Approximate values: calculated results with some random noise added.

Density functional theory with approximate r²SCAN puts the vacancy formation energy E_f for Mg migration by the vacancy mechanism in Nb (Im-3m, bcc, on Nb's site, paired with a vacancy of Nb) at 3.34 eV.
The energy of segregation per defect obtained with approximate r2SCAN (VASP, on a learned potential's structure, cutoff ev: 450, mesh ang: 32, semicore: True) for a Σ3(112) grain boundary in W with Si for its roomy atom is about -0.3 eV.
At the approximate r²SCAN level, the Em along [0 0 1] for diffusion of interstitial sulfur in orthorhombic N2 O1 Si2 (Cmc2₁, orthorhombic, charge state 0) is about 0.15 eV.
Approximate r2SCAN+rVV10 with HSE06 band edges | CF on In2Se3-oct (remark: this method failed a lab check: barrier for holes) | VBO (bottom layer relative to the top layer) | about 2.27 eV
